Properties predicted by machine learning for possibly hypothetical materials (not simulated directly).

ML-r²SCAN predicts that crystalline Hf3Pd/a-HfO2 (remark: a learned potential made the glass; this method failed a lab check) has an effective work function of 3.54 eV. ML-r²SCAN gives Sc/a-ZrO2 (remark: a learned potential made the glass; this method failed a lab check) an effective work function of 3.59 eV. ML-r²SCAN predicts that crystalline Nb3Tl/a-ZrO2, with 7 interfacial O atoms per nm² (remark: a learned potential made the glass; this method failed a lab check) has an effective work function of 3.96 eV. ML-r²SCAN gives BaSi/a-SiO2 (remark: a learned potential made the glass; this method failed a lab check) an effective work function of 2.82 eV. ML-r²SCAN predicts that PbZr on amorphous SiO2 (remark: a learned potential made the glass; this method failed a lab check) has an effective work function of 4.15 eV. ML-r²SCAN predicts that Ni3V/a-SiO2 (remark: a learned potential made the glass; this method failed a lab check) has an effective work function of 4.32 eV. ML-r²SCAN predicts that Sn3Pt/a-HfSiO4, with 4.5 interfacial O atoms per nm² (remark: a learned potential made the glass; this method failed a lab check) has an effective work function of 5.02 eV. ML-r²SCAN gives crystalline Ti3TaC4/a-HfO2 (remark: a learned potential made the glass; this method failed a lab check) an effective work function of 4.39 eV. ML-r²SCAN gives Pt3Sc/a-SiO2 (remark: a learned potential made the glass; this method failed a lab check) an effective work function of 4.44 eV. ML-r²SCAN gives V3Hf/a-ZrO2 (remark: a learned potential made the glass; this method failed a lab check) an effective work function of 3.79 eV. ML-r²SCAN gives Bi3Lu/a-Al2O3, with 2 interfacial O atoms per nm² (remark: a learned potential made the glass; this method failed a lab check) an effective work function of 4.09 eV. ML-r²SCAN predicts that crystalline Ti3Nb/a-ZrO2 (remark: a learned potential made the glass; this method failed a lab check) has an effective work function of 3.60 eV. ML-r²SCAN gives Mo3Nb on amorphous SiO2 (remark: a learned potential made the glass; this method failed a lab check) an effective work function of 3.96 eV. ML-r²SCAN predicts that Zr3In/a-ZrO2 (remark: a learned potential made the glass; this method failed a lab check) has an effective work function of 3.69 eV. ML-r²SCAN predicts that Tl3Al/a-SiO2 (remark: a learned potential made the glass; this method failed a lab check) has an effective work function of 3.72 eV. ML-r²SCAN predicts that crystalline TaZrC2/a-HfSiO4 (remark: a learned potential made the glass; this method failed a lab check) has an effective work function of 4.19 eV. ML-r²SCAN gives crystalline AlRu/a-HfSiO4, with 2 interfacial O atoms per nm² (remark: a learned potential made the glass; this method failed a lab check) an effective work function of 4.58 eV. ML-r²SCAN gives ZrIr/a-Al2O3 (remark: a learned potential made the glass; this method failed a lab check) an effective work function of 3.83 eV. ML-r²SCAN predicts that Zr3Mg/a-HfSiO4 (remark: a learned potential made the glass; this method failed a lab check) has an effective work function of 3.75 eV. ML-r²SCAN predicts that V3Mo/a-HfSiO4, with 4.5 interfacial O atoms per nm² (remark: a learned potential made the glass; this method failed a lab check) has an effective work function of 4.38 eV. ML-r²SCAN predicts that Ba3Ni/a-SiO2 (remark: a learned potential made the glass; this method failed a lab check) has an effective work function of 2.79 eV. ML-r²SCAN predicts that Ba3Pt/a-HfSiO4 (remark: a learned potential made the glass; this method failed a lab check) has an effective work function of 3.62 eV. ML-r²SCAN predicts that AgV on amorphous ZrO2 (remark: a learned potential made the glass; this method failed a lab check) has an effective work function of 3.93 eV. ML-r²SCAN gives Ir3Ag/a-ZrO2 (remark: a learned potential made the glass; this method failed a lab check) an effective work function of 4.41 eV. ML-r²SCAN gives Zn3Au on amorphous SiO2 (remark: a learned potential made the glass; this method failed a lab check) an effective work function of 4.12 eV. ML-r²SCAN predicts that Au3Mg/a-SiO2 (remark: a learned potential made the glass; this method failed a lab check) has an effective work function of 3.93 eV. ML-r²SCAN predicts that SnV/a-Al2O3 (remark: a learned potential made the glass; this method failed a lab check) has an effective work function of 4.38 eV. ML-r²SCAN gives Mg3W/a-Al2O3 (remark: a learned potential made the glass; this method failed a lab check) an effective work function of 3.40 eV. ML-r²SCAN predicts that PbSc/a-Al2O3 (remark: a learned potential made the glass; this method failed a lab check) has an effective work function of 3.52 eV. ML-r²SCAN gives Os3Mo/a-Al2O3 (remark: a learned potential made the glass; this method failed a lab check) an effective work function of 4.45 eV. ML-r²SCAN predicts that Ta3W/a-SiO2 (remark: a learned potential made the glass; this method failed a lab check) has an effective work function of 4.05 eV. ML-r²SCAN predicts that Lu3Sn/a-HfO2, with 2 interfacial O atoms per nm² (remark: a learned potential made the glass; this method failed a lab check) has an effective work function of 3.34 eV.